Formula  Symmetry  Theory  Energy of cohesion [eV atom⁻¹]
orthorhombic AlIn2H2  #63  ML-r²SCAN  2.52
Se9H10O2  P21  ML-r2SCAN+rVV10  2.98
tetragonal Ga2Zn2Sr  #139  ML-r²SCAN  2.51
Mg2Sn2Bi  P21/m  ML-r2SCAN+rVV10  2.68
monoclinic RhMg2Ge  #11  ML-r²SCAN  3.64
triclinic InCa5  #1  ML-r²SCAN  2.32
Mg3Pd20Si6  F-43m  ML-r²SCAN  4.63
tetragonal ZnNa3K3I8  #82  ML-r2SCAN+rVV10  2.63
hexagonal WZrSrBa3O9  #186  ML-r²SCAN  6.28
orthorhombic Pt4Tc24In6Ti30Ta2Sr  #57  ML-r²SCAN  5.77
orthorhombic HfInZnN3  #29  ML-r²SCAN  4.89
Ti4MnPt5  P4/m  ML-r²SCAN  5.97